Estimates, from a fitted model

# ML-estimated formation enthalpy [eV/atom]; ML-estimated total thermal conductivity [W m⁻¹ K⁻¹]; ML-estimated Young's modulus [gigapascals]
B₅HSe₈, -0.19 5.2 29
KAg₃WO₅ (C2/m, #12), -1.30 0.82 42
EuHS, -1.58 2.91 76
CaIr₂PbS₆, -0.78 2.72 90
CeEu₃ (Pnma, #62), -0.07 1.29 22
Nb0.8Ta0.2N1.06, -1.25 36.2 505
Cs₃Li(MoO₄)₂ (P3̄m1, #164), -2.25 1.28 30
SrZn6Co2Ge5, -0.26 15.4 130
TeI2 (P-3m1), -0.09 0.91 20
Au₀.₈₂Rh₀.₁₈, 0.05 73 100
TlGe, 0.09 14.4 34
Zn₂Ta₂S₃O₉F₂ (Cm, #8), -2.10 1.55 80
AgSb, 0.02 21.8 44
YAu₂, -0.81 55 120
InHg₂, -0.07 30.7 19
Li₂Tb₄TiMn₄O₁₇, -2.90 1.96 200
Cs₂(N₃)I (P4/mbm, #127), -0.60 0.90 18
Sn₄SeI₆, -0.46 0.437 25
NaI₀.₉₇Br₀.₀₃, -1.50 1.37 21
RbGe₃, -0.16 2.67 39
BiTeF, -1.13 1.08 34
CeTi₂S₆, -1.66 1.56 67
SrTi₂Mn₂Se₂O₁₁, -2.28 1.41 110
rubidium hexafluorostannate(IV), -2.97 2.34 31